| Formula | Space group | Case | Functional | Remark | Result |
|---|---|---|---|---|---|
| MgZn2Bi3Pd6Pt12 | R-3m | - | ML-DFT (r2SCAN) | - | bulk elastic modulus 177 GPa |
| AgCu$_3$S$_3$ | P3m1, No. 156 | S vacancy hopping, path: the easiest | ML-r2SCAN on a learned potential's paths | - | migration barrier 0.66 eV |
| Al$_3$Sc(111) on TiO$_2$(001) (brookite structure) | - | - | ML-r2SCAN+rVV10 | this method failed a lab check | work of separation W$_{sep}$ 1.46 J/m^2 |
| Mn2Ni5Ga | P4/mmm | - | ML-DFT (r2SCAN) | - | formation energy from the elements -0.27 eV atom⁻¹ |
| ML PdSe$_2$ in contact with Re(10$\bar{1}$0) | - | - | ML-r2SCAN+rVV10 with HSE06 band edges | this method failed a lab check | n-type barrier height 1.26 eV |
| Ca$_3$Ga$_2$Pt$_2$ | Pbcm, No. 57 | neutral Ca vacancy, under calcium-rich conditions | ML-DFT (r2SCAN) | - | energy of formation 2.19 eV |
| Be$_3$Ca$_3$O$_{14}$V$_2$ | P4/m, No. 83 | - | ML-hybrid DFT (HSE06) | - | estimated band gap E$_g$ 3.45 eV |
| crystalline Ni3Al on amorphous Al2O3 | - | - | ML-DFT (r2SCAN) | a learned potential made the glass; this method failed a lab check | effective work function 4.62 eV |
| Ni$_2$Si$_2$Zr | Fmm2, No. 42 | Ni/Si site exchange, charge: 0 | ML-DFT (r2SCAN) | - | defect formation energy E$_{form}$ of a closely spaced antisite pair 2.00 eV |
| Nd5Sb3 | P63/mcm | - | ML-r2SCAN+rVV10 | 4f levels left out | estimated band gap E$_g$ 0.00 eV |
| As$_3$CsGe$_2$O$_{12}$ | R$\bar{3}$c, No. 167 | - | ML-DFT (r2SCAN) | - | optical dielectric constant 3.13 |
| GaNaSe$_4$Zn$_2$ | I$\bar{4}$2m, No. 121 | substitutional Li impurity at the Zn site | ML-r2SCAN with HSE06 band edges | further charges may be stable | acceptor ionization energy (-1/0) 0.34 eV |
| amorphous SiO2/HfO2 with an oxide layer of 75% Lu and 25% La | - | - | ML-DFT (r2SCAN) | a learned potential made the glass; this method failed a lab check; the HfO2 is largely crystalline | threshold voltage shift -0.348 V |
| rhombohedral KLuS$_2$(10$\bar{1}$4) grown on tetragonal AgIn$_5$Se$_8$(001) | - | - | ML-r2SCAN+rVV10 | this method failed a lab check | work of separation W$_{sep}$ 0.53 J/m^2 |
| FeLaNaO$_4$ | P4/nmm, No. 129 | - | ML-hybrid DFT (HSE06) | - | estimated band gap E$_g$ 0.00 eV |
| thallium arsenic selenide (Tl$_3$AsSe$_3$) | R3c, No. 161 | - | ML-DFT (r2SCAN) | - | clamped-ion permittivity ε$_∞$ computed with the r2SCAN functional 10.6 |
| tetragonal WB(001)/tetragonal Ga$_2$AsP(001) [zincblende (100)], fit 2 | - | - | ML-r2SCAN+rVV10 with HSE06 band edges | this method failed a lab check | n-type barrier height 1.14 eV |
| Ni$_{14}$Si$_2$Tc$_7$Zn | Cmcm, No. 63 | - | ML-DFT (r2SCAN) | - | plasma energy ħω_p 2.42 eV |
| Ra3Mo2O9 | P-1 | - | ML-r2SCAN+U | - | effective hole mass 8.7 m_e |
| monolayer α-In2Se3 (octahedral In down) on NiSi2(111) | - | - | ML-r2SCAN+rVV10 with HSE06 band edges | this method failed a lab check | n-type barrier height -0.44 eV |
| monolayer SnS on Ni(111) | - | - | ML-r2SCAN+rVV10 with HSE06 band edges | this method failed a lab check | n-type barrier height 0.77 eV |
| Rb2LiSi5Te2P6 | Pm | - | ML-DD-RSH-CAM with spin-orbit coupling | - | estimated band gap E$_g$ 1.71 eV |
| Hf$_5$In$_6$N$_9$ | R3m, No. 160 | - | ML-DFT (r2SCAN) | - | formation energy from the elements -1.09 eV atom⁻¹ |
| barium peroxide (BaO$_2$) | I4/mmm, No. 139 | - | ML-DFT (r2SCAN) | - | optical dielectric constant 3.40 |
| BaMgNi | P4/nmm, No. 129 | (001) slab | ML-DFT (PBEsol) | - | workfunction 2.27 eV |
| Al$_4$Er$_2$Ge$_2$Rh | I4/mmm, No. 139 | (001) slab | ML-RPBE | - | RPBE ΔE$_{ads}$(*N) -0.13 eV |
| BaO$_5$Zr$_2$ | Pbam, No. 55 | (120) slab | ML-RPBE | - | RPBE ΔE$_{ads}$(*O) 1.97 eV |
| AlCaCuSi | Pmmn | (021) surface | ML-DFT (r2SCAN) | - | surface energy σ 1.01 J/m^2 |
| Ac$_3$AlO$_6$ | P4$_2$/ncm, No. 138 | - | ML-hybrid DFT (HSE06) | - | estimated band gap E$_g$ 4.87 eV |
| BaSbTe | R3 | (2-1-13) surface, from the bulk band edges | ML-DFT (r2SCAN) | - | ionization potential 4.19 eV |
| MgO$_2$Zn | Pna2$_1$, No. 33 | (100) slab | ML-DFT (r2SCAN) | - | ionization potential 5.81 eV |
| CaCs$_2$F$_6$Hg | Fm$\bar{3}$m, No. 225 | - | ML-r2SCAN, quasi-harmonic to first order | - | r²SCAN orientation-averaged coefficient of linear thermal expansion at 300 K 16.2 10⁻⁶/K |